Properties predicted by machine learning for real and hypothetical materials (not calculations)

IrSc3Ge3 in C2/m | ML-r2SCAN | absorptive part ε_2 of the complex permittivity for 633 nm light: 14.3